Estimates, from a fitted model

# ML-estimated incompressibility [GPa]; ML-estimated Youngs modulus [GPa]
Eu0.85Ce0.15Pd3B0.48, 134 113
FeNb2N (P6_3/mmc), 236 285
Mg0.997Al1.991Cr0.002Zn0.01O4, 197 285
Dy4Ga12Ti, 84 128
YbSmO3, 153 189
Rh0.95Sc0.05O2, 253 211
BaFeSbF, 55 72
phosphorus trifluoride (PF3), 5.1 9.2
Cr3Co3Ni0.75Au2.25V, 175 208
Al41Ge8, 79 83
AgCs2Br3, 14.5 15.9
CuTa2Ba3S9 (P-3m1), 55 65
Pb4Lu2O7, 46.3 66
Pd4H, 181 130
LuSBr, 27.0 43.5
V0.83Mo0.17O2, 149 174